Estimated by a model fitted to DFT

## 2H-MoS2 (P63/mmc), Si substituting for Mo and a single Re atom replacing Mo on neighbouring sites
ML-predicted HSE06 results
remark: shallow levels aren't counted
CBM-referenced depth of ε(0/-1): 1.1 eV

## beta-Ga2O3 (C2/m), nearest-neighbor pair of an extra, interstitial O atom and Li on the Ga site
estimated HSE06 results
remark: shallow levels aren't counted
E_C − ε(+2/+1): 3.33 eV

## litharge-type SnO, Al on Sn's site next to Sc on Sn's site
ML-estimated HSE06 results
remark: shallow levels aren't counted
charge transition level (+2/0) below the conduction band minimum: 0.57 eV

## monoclinic HfO2, Lu_Hf substitution next to a Ni atom at an interstitial site
surrogate HSE06 results
remark: shallow levels aren't counted
+1/0 thermodynamic level below the CBM: 3.19 eV

## rutile GeO2, complex of a barium atom occupying a germanium site and phosphorus substituting for oxygen
ML-predicted HSE06 results
remark: shallow levels aren't counted
-2/-3 level below the conduction band minimum: 0.38 eV

## wurtzite GaN, P substituting for N paired with a Fe_i interstitial
estimated HSE06 results
remark: shallow levels aren't counted
transition level below conduction band (+3/+2): 2.95 eV

## quartz (SiO2) (P3221), Na on Si's site next to interstitial Li
ML-estimated HSE06 results
remark: shallow levels aren't counted
ε(+1/0) measured down from the conduction band edge: 6.74 eV

## β-Si3N4, P in place of one Si atom beside a Nb_Si substitution
estimated HSE06 results
remark: shallow levels aren't counted
CBM-referenced depth of ε(+1/0): 2.5 eV

## wurtzite AlN (P63mc), Ca on Al's site next to Se on N's site
surrogate HSE06 results
remark: shallow levels aren't counted
+4/+2 thermodynamic level below the CBM: 5.25 eV

## crystalline InGaZnO4, with Ga and Zn ordered in rows, Al on Zn's site next to Zn on Ga's site
ML-HSE06 results
remark: shallow levels aren't counted
E_C − ε(+1/0): 2.71 eV

## HfSiO4 (I41/amd), Hf monovacancy as a nearest neighbour of a vacancy left by a missing Hf atom
ML-HSE06 results
remark: shallow levels aren't counted
distance of the 0/-2 level below the conduction band: 5.43 eV

## zinc-blende GaAs, Si occupying one As site adjacent to the Ti-on-Ga substitution
ML-estimated HSE06 results
remark: shallow levels aren't counted
0/-1 thermodynamic level below the CBM: 0.2 eV

## cuprite Cu2O, C-on-O substitution next to Sn occupying one Cu site
ML-HSE06 results
remark: shallow levels aren't counted
distance of the 0/-1 level below the conduction band: 0.62 eV

## 2H-WS2 (P63/mmc), N at a S site next to Sr substituting for W
ML-predicted HSE06 results
remark: shallow levels aren't counted
E_C − ε(-2/-3): 0.07 eV

## A-La2O3, first-neighbour pair formed by C substituting for La and a single In atom replacing La
ML-estimated HSE06 results
remark: shallow levels aren't counted
transition level below conduction band (-5/-6): 0.3 eV

## HfZrO4 (Pc), C_O-Mn_Zr pair, an ordered alloy
surrogate HSE06 results
remark: shallow levels aren't counted
transition level below conduction band (-4/-5): 0.62 eV